Within ML-r2SCAN, orthorhombic Br3 Cs1 Hg1 in Pnma, no. 62 is found to have a ΔH_f of -1.18 eV atom⁻¹.

Cs4K4Si3SnTe8S4 in P-1 was studied in ML-r²SCAN+rVV10, where its ΔH_f equals -1.00 eV atom⁻¹.

trigonal As1 Br2 Rh1 in P3m1, no. 156 was studied in ML-r²SCAN+rVV10, where its ΔH_f equals -0.55 eV atom⁻¹.

Within ML-r²SCAN+rVV10, orthorhombic Na3 Nb1 S4 in Pnma, no. 62 is found to have a ΔH_f of -1.31 eV atom⁻¹.

MnGa2O4 in Imma was studied in ML-r2SCAN, where its ΔH_f equals -2.04 eV atom⁻¹.

Within ML-r2SCAN, monoclinic C7HClKNO4 in P21/c, no. 14 is found to have a ΔH_f of -0.47 eV atom⁻¹.

hexagonal Sb1 Sc6 Zn23 in P-6m2, no. 187 was studied in ML-r2SCAN, where its ΔH_f equals -0.31 eV atom⁻¹.

triclinic Ba3 Fe2 Mn1 O12 in P1, no. 1 was studied in ML-HSE06, where its ΔH_f equals -1.70 eV atom⁻¹.